Estimates from a network trained on simulations for known or invented materials (not calculations)

With ML-HSE06 + spin-orbit coupling, we obtain for AlSb0.1875As0.8125/InP on InAs(110) (remark: this method failed a lab check) a VBM of AlAs0.8125Sb0.1875 relative to InP of 0.24 eV. Calculations on Au1 Ga2 Ge2 Pt1 in #6 with ML-DFT-r2SCAN yield a bulk modulus of 107 GPa.